Rough figures, taken from calculations and perturbed at random

compound & space group & case & method & remark & result \\
\hline
BAs & F-43m & S on As moving with a neighbouring V_As, q = 0, zinc-blende & approximate HSE06 & In r2SCAN the search met a form with two or more host atoms on other elements' sites, 4.0 eV under the path's top; The program warned of excitonic_instability at the lowest form or on the highest hop, so an electronic state may not be the lowest; At the highest saddle the closed shell isn't the lowest electronic state & rate-limiting migration barrier (in all three dimensions) 6.6 eV \\
Rh & - & B_i, fcc & approximate r2SCAN & - & migration barrier (in all three dimensions) 1.95 eV \\
hafnon, HfSiO4 & - & Au in interstitial configuration [-1] & approximate HSE06 & - & long-range migration barrier (along [0 0 1]) 0.53 eV \\
InP & - & N substituting P and migrating via a P vacancy in charge state -1, zinc-blende & approximate HSE06 & - & kinetic barrier to long-range diffusion (in all three dimensions) 2.24 eV \\
ZnTe & F-43m & interstitial La atom in the +3 charge state, zinc-blende & approximate HSE06 & The r2SCAN search in the smaller supercell gave a path whose top lies 0.3 eV above this path's highest saddle in that same cell & migration enthalpy (in all three dimensions) 0.55 eV \\
SiC & P63mc & interstitial Fe atom in the 0 charge state, 4H, unpaired electrons: 2 & approximate HSE06 & - & migration energy (within the (0 0 1) plane) 1.8 eV \\
SnO & - & substitutional Cl on the O sublattice diffusing with a O vacancy, q = +1, tetragonal & approximate r2SCAN & - & kinetic barrier to long-range diffusion (within the (0 0 1) plane) 1.28 eV \\
ZnS & - & W(i) with charge 0, zinc-blende & approximate HSE06 & The program warned of excitonic_instability at the lowest form or on the highest hop, so an electronic state may not be the lowest; At the highest saddle the closed shell isn't the lowest electronic state; If the spin changes on the way, to 4 unpaired electrons, the barrier in r2SCAN could be as low as 0.61 eV; If the spin changes on the way, to 4 unpaired electrons, the barrier in HSE06 could be as low as 0.64 eV; If the spin changes on the way, to 2 unpaired electrons, the barrier in r2SCAN in the smaller cell could be as low as 0.98 eV & migration energy (in all three dimensions) 1.36 eV \\